Estimates, from a fitted model

compound | ML-estimated bulk modulus [gigapascals]
Nb3MnNaF18 | 25.1
HgCr3Ho2Sb3O16 | 189
scheelite-type europium(II) molybdate | 86
Ga3Y9Eu2O21 | 149
Cs2SeBr6 | 14.1
Hf1.2Zr1.8TaFe8 | 181
BaRb2SiC2O8 | 41.7
Mo0.9Ir3.1 | 341